A fitted model's guesses for materials that may not exist (not first-principles results).

amorphous Sn55Al27In18 oxide | ML-r2SCAN+rVV10 (remark: a learned potential made the glass) | energy of formation ΔE$_{f}$ -2.10 eV per atom